A fitted model's guesses.

amorphous Ga49S33Se18 by ML-r²SCAN+D3 (remark: a learned potential made the glass) → energy of formation -0.69 eV atom⁻¹
a-GeSiAsS (atomic ratio Ge:Si:As:S = 11:21:34:34) by ML-r²SCAN+D3 (remark: a learned potential made the glass) → energy of formation -0.22 eV atom⁻¹
a-Ge–La–Ta–O–N (26.7 at.% Ge, 8.7 at.% La, 2.3 at.% Ta, 43 at.% O and 19.3 at.% N) by ML-r²SCAN (remark: a learned potential made the glass) → energy of formation -1.98 eV atom⁻¹
a-GaTeS (atomic ratio Ga:Te:S = 18:27:55) by ML-r²SCAN+D3 (remark: a learned potential made the glass) → energy of formation -0.24 eV atom⁻¹
a-GeSiSe (atomic ratio Ge:Si:Se = 16:9:75) by ML-r²SCAN+D3 (remark: a learned potential made the glass) → energy of formation -0.18 eV atom⁻¹
a-Si18.4Ta8.6Al5.9O67.1 by ML-r²SCAN (remark: a learned potential made the glass) → energy of formation -2.94 eV atom⁻¹
a-Si–Ti–O–N (25.2 at.% Si, 11.8 at.% Ti, 40.9 at.% O and 22 at.% N) by ML-r²SCAN (remark: a learned potential made the glass) → energy of formation -2.22 eV atom⁻¹
a-Ga–Al–Ti–O–N (22.3 at.% Ga, 19.7 at.% Al, 1.8 at.% Ti, 35.4 at.% O and 20.8 at.% N) by ML-r²SCAN (remark: a learned potential made the glass) → energy of formation -2.01 eV atom⁻¹
amorphous Ga48Si19Se33 by ML-r²SCAN+D3 (remark: a learned potential made the glass) → energy of formation -0.37 eV atom⁻¹
amorphous Sb97Sc3 oxide by ML-r²SCAN (remark: a learned potential made the glass) → energy of formation -1.80 eV atom⁻¹
amorphous Sb80Y20 oxynitride with 14% N by ML-r²SCAN (remark: a learned potential made the glass) → energy of formation -1.85 eV atom⁻¹
a-Sc29Ga9.7Sr1.6O59.7 by ML-r²SCAN (remark: a learned potential made the glass) → energy of formation -3.19 eV atom⁻¹
a-GaSiTe (atomic ratio Ga:Si:Te = 14:18:68) by ML-r²SCAN+D3 (remark: a learned potential made the glass) → energy of formation -0.06 eV atom⁻¹
a-GeAsTeSeS (atomic ratio Ge:As:Te:Se:S = 18:5:26:39:12) by ML-r²SCAN+D3 (remark: a learned potential made the glass) → energy of formation -0.07 eV atom⁻¹
a-SiSbSe (atomic ratio Si:Sb:Se = 15:53:32) by ML-r²SCAN+D3 (remark: a learned potential made the glass) → energy of formation -0.06 eV atom⁻¹
a-Si–La–O–N (21.5 at.% Si, 19 at.% La, 35.7 at.% O and 23.8 at.% N) by ML-r²SCAN (remark: a learned potential made the glass) → energy of formation -2.54 eV atom⁻¹
a-GaGeSiSb (atomic ratio Ga:Ge:Si:Sb = 7:31:7:55) by ML-r²SCAN+D3 (remark: a learned potential made the glass) → energy of formation -0.04 eV atom⁻¹
a-Si24.3Ti9O66.7 by ML-r²SCAN (remark: a learned potential made the glass) → energy of formation -2.94 eV atom⁻¹
a-Si–Ti–Sr–O–N (21.8 at.% Si, 11.4 at.% Ti, 3.7 at.% Sr, 49.2 at.% O and 13.9 at.% N) by ML-r²SCAN (remark: a learned potential made the glass) → energy of formation -2.55 eV atom⁻¹
amorphous Si75Al25 oxynitride with 12% N by ML-r²SCAN (remark: a learned potential made the glass) → energy of formation -2.68 eV atom⁻¹
a-Si–Sc–O–N (31.2 at.% Si, 3.5 at.% Sc, 60.8 at.% O and 4.6 at.% N) by ML-r²SCAN (remark: a learned potential made the glass) → energy of formation -2.81 eV atom⁻¹
a-Y16.7Al10.8Ta4.8Si4.8O62.9 by ML-r²SCAN (remark: a learned potential made the glass) → energy of formation -3.39 eV atom⁻¹
amorphous As25Sb22Te36S17 by ML-r²SCAN+D3 (remark: a learned potential made the glass) → energy of formation 0.00 eV atom⁻¹
amorphous Y56Si31Mg13 oxynitride with 30% N by ML-r²SCAN (remark: a learned potential made the glass) → energy of formation -2.81 eV atom⁻¹